Estimated by a model fitted to DFT

Compound	Space group	Case	Theory	Result
zinc-blende GaAs	-	first-neighbour pair formed by Y substituting for Ga and the H_i defect	surrogate HSE06	Fermi-level-dependent binding energy at the conduction band's bottom 0.36 eV
rutile GeO2	P42/mnm	Mn substituting for Ge paired with substitutional B on the Ge site at nearest-neighbour distance	surrogate HSE06	equilibrium binding energy at the conduction band's bottom -0.08 eV
diamond cubic Si	Fd-3m	single Ag atom replacing Si adjacent to the N-on-Si substitution	ML-HSE06	equilibrium binding energy at the valence band's top 1.44 eV
rutile TiO2	-	substitutional Cl on the O site and H at an interstitial site side by side	ML-HSE06	binding energy (positive if they attract) (Cl_O(+1) + H_i(+1) → Cl_O–H_i(+2)) 0.05 eV
InGaZnO4	P2/m	Ba atom occupying a Ga site next to N on the O site, an ordered alloy	estimated HSE06	binding energy, neutral complex from neutral partners 0.51 eV
Hf0.5Zr0.5O2 in hafnia's polar orthorhombic form, with Hf and Zr in alternate (001) planes	-	Si on the Zr site beside a S_O substitution	surrogate HSE06	binding energy (positive if they attract) (S_O(0) + Si_Zr(0) → S_O–Si_Zr(0)) 1.6 eV
monoclinic Ga2O3	-	1NN complex of Sr at a site normally held by Ga with substitutional Sc on the Ga site	ML-predicted HSE06	neutral complex dissociation energy 0.1 eV
tetragonal SrTiO3	-	Te_O-V_Sr complex	estimated HSE06	energy lowering upon pairing, Te_O(+2) + v_Sr(-2) → Te_O–v_Sr(0) 1.44 eV
4H-SiC	P63mc	Cl_Si substitutional defect adjacent to a vacancy on the Si sublattice	estimated HSE06	fixed-charge binding energy for Cl_Si(0) + v_Si(-1) → Cl_Si–v_Si(-1) 2.63 eV
HfO2	Pca21	Br on O's site next to N on O's site	ML-predicted HSE06	reaction energy gain for Br_O(+1) + N_O(-1) → Br_O–N_O(0) 0.34 eV
zinc-blende InP	F-43m	single Ti atom replacing In directly beside the N interstitial	surrogate HSE06	fixed-charge binding energy (q = +2) 0.07 eV
cubic BAs	-	Zn at a B site paired with a Cu_i interstitial	ML-estimated HSE06	binding energy evaluated at the valence band's top 0.61 eV
wurtzite GaN	-	interstitial Mn atom with a vacancy left by a missing N atom as its nearest neighbour	estimated HSE06	binding energy (attraction positive) for v_N(+1) + Mn_i(+2) → v_N–Mn_i(+3) -0.04 eV
diamond	-	single C interstitial immediately neighbouring Si occupying one C site	surrogate HSE06	complex binding energy for total charge 0 1.21 eV
cuprite Cu2O	-	Ge_Cu-Na_Cu pair	ML-predicted HSE06	pair binding energy at total charge -1 0.1 eV
monoclinic ZrO2	P21/c	Mn on Zr's site next to interstitial Co	ML-estimated HSE06	binding energy of the -2 complex 0.72 eV
rutile SnO2	-	interstitial Be beside substitutional Ca on the Sn sublattice	estimated HSE06	charge-conserving binding energy for Ca_Sn(-1) + Be_i(+2) → Ca_Sn–Be_i(+1) 1.81 eV
2H-WSe2	-	Nb_W-Ni_i pair	ML-estimated HSE06	Fermi-level-dependent binding energy at mid-gap 0.5 eV
zircon-type HfSiO4	-	Ba replacing a Si atom beside Ag replacing a Si atom	ML-predicted HSE06	neutral binding energy 1.35 eV
alpha-Al2O3	-	Cd on the Al sublattice paired with the C-on-O substitution at nearest-neighbour distance	ML-predicted HSE06	binding energy (positive if they attract) (C_O(+6) + Cd_Al(-1) → C_O–Cd_Al(+5)) 3.57 eV
rock-salt MgO	-	Ti substituting for Mg in the first coordination shell of an extra Cu atom between lattice sites	ML-HSE06	binding energy (attraction positive) for Ti_Mg(0) + Cu_i(0) → Ti_Mg–Cu_i(0) 0.83 eV
CuAu-I ordered InGaAs2	-	Li on In's site next to a vacancy of As, an ordered alloy	surrogate HSE06	binding energy (positive if they attract) (between neutral defects) 1.46 eV
hexagonal La2O3	-	complex of P replacing a La atom and an O_i interstitial	surrogate HSE06	binding energy (positive if they attract) (P_La(+2) + O_i(-2) → P_La–O_i(0)) 1.41 eV
β-Si3N4	-	substitutional Sn on the Si site adjacent to a vacancy left by a missing N atom	ML-predicted HSE06	pair binding energy (Sn_Si(0) + v_N(-1) → Sn_Si–v_N(-1)) 2.24 eV